LaYZn₂Cu in Amm2, No. 38; ML-r²SCAN; estimated VBM–CBM gap: 0.00 eV
ZnBi₂O₄ (110) (Fd3̄m) with a face-centered cubic Au (100) overlayer, fit 4; ML-r2SCAN+rVV10 with HSE06 band edges (remark: this method failed a lab check); n-type SBH: 1.16 eV
CuInTe₂ (copper indium telluride) in I4̄2d, No. 122, zinc incorporated on the indium sublattice; ML-HSE (remark: further charges may be stable); transition level ε(+1/0) measured from the VBM: 0.01 eV
glassy cobalt-boron-phosphorus-hydrogen (47 at.% Co, 22 at.% B, 12 at.% P and 19 at.% H); ML-r²SCAN (remark: a learned potential made the glass); formation energy: -0.07 eV atom⁻¹